Estimated by a model fitted to DFT

| formula | functional | remark | result |
|---|---|---|---|
| cubic LiGa (110) deposited on tetragonal AgInSe2 (101) | ML-r²SCAN+rVV10 | this method failed a lab check: work of separation | separation work 1.21 J m⁻² |
| tetragonal Ta2B (101) deposited on cubic AgCl (110) | ML-r²SCAN+rVV10 | this method failed a lab check: work of separation | separation work 2.49 J m⁻² |
| R-3m PdCoO2(01-12) on Ibam Na3AgO2(110) | ML-r²SCAN+rVV10 | this method failed a lab check: work of separation | separation work 1.14 J m⁻² |
| Sb (0001)/MgWO4 (010) | ML-r²SCAN+rVV10 | this method failed a lab check: a work of adhesion's change between two substrates | ideal work of separation (W_sep) 0.31 J m⁻² |